Learned estimates of DFT results for materials that may not exist

We ran ML-r2SCAN on the (112̄0) facet of bismuth orthoborate [R3m] (from the bulk band edges) and found that its ionization potential is 6.49 eV.
When Rh₇Zn [Fm3̄m] is calculated with ML-r2SCAN, the plasma frequency is 7.51 eV.
When Zn5In5Ni8Rh4 [R-3] is calculated with ML-r2SCAN, the shear modulus is 52 GPa.
We ran ML-r2SCAN on La₆Cu₂C [P2₁/c] and found that its bulk modulus is 36.4 GPa.